Estimates, from a fitted model

ML-estimated formation enthalpy [eV/atom]:
Ge3Sb13: 0.01
Na3EuCl4F13: -2.02
YPt5: -0.58
CdIn2Ga2S7: -0.83
KTlO2: -1.21
LiMnFe2BrF10: -2.47
Al2(SO4)3(H2O)9: -1.50
Rh9Ir2: 0.00
cubic HfAl1.6Zn1.4 (Pm-3m, no. 221): -0.45
GdNb3: 0.00
Te8O: -0.15
DyTa2: 0.00
AlNi5: -0.30
Al5Ir3: -0.87
HfBr4: -1.58
Zr2Zn2GeS8: -1.23
ZnC6Br8: -0.04
Rb2HfCl6: -2.30
LiPd3: -0.27
Rb2Hg3F8: -2.01
TlO: -0.78
Ir3Au5: 0.22
Nb4Tl2O13: -2.37
NaYbCl4: -2.42
Dy3Ga4: -0.71
Ce5Sb3: -1.06
MnRu: -0.09
NaZn2Ga4ReO12: -1.98
orthorhombic NaSc1.2Sb0.8S4 (Pnma, no. 62): -1.38
Ba4Nd2Ti2O11: -3.43
NdIO: -2.98
AsBrF8: -1.63